However they are worded, all statements below give machine-learned estimates of the named method's results, not calculations or measurements. Some random noise has been added.

When the Fe_i defect and Cr occupying one Ga site side by side in GaSb is treated with ML-predicted HSE06, the neutral complex binding energy is about 2.1 eV.
Our ML-predicted HSE06 estimate of the binding energy (separated minus paired, all defects neutral) for the Se-on-S substitution in the first coordination shell of the Cl_i defect in MoS2 (P63/mmc) is 0.57 eV.
At the ML-predicted HSE06 level, the defect binding energy (pair and separate parts all uncharged, positive means bound) for the Sb-on-Zn substitution adjacent to an interstitial Nb atom in zinc-blende ZnS is 2.91 eV.
Turning to the first-neighbour pair formed by Si on the Mo sublattice and As on the S sublattice in monolayer MoS2, the ML-predicted HSE06 neutral complex binding energy amounts to 0.46 eV.
When Sb substituting for B and Se substituting for As side by side in BAs (F-43m) is treated with ML-predicted HSE06, the binding energy (cost of moving the two defects far apart, all species neutral) is 0.65 eV.
The pair binding energy (energy of the isolated neutral defects minus that of the neutral pair) that ML-predicted HSE06 assigns to W at an interstitial site and one Ag atom in place of a host Ga atom in adjacent positions in the Ga2O3 lattice is about 5.9 eV.
With ML-predicted HSE06, the defect binding energy (pair and separate parts all uncharged, positive means bound) for one Ni atom in an interstitial position and the F_O substitutional defect on neighbouring sites in wurtzite ZnO is 0.6 eV.
Result for the Pt interstitial as a nearest neighbour of Mg occupying one In site in zinc-blende InP, ML-predicted HSE06 level, binding energy (drop in energy from two distant neutral defects to one neutral pair): 1.6 eV.
Turning to Te occupying one O site next to the V_O defect in SiO2 (P3221), the ML-predicted HSE06 binding energy (separated minus paired, all defects neutral) amounts to 0.4 eV.
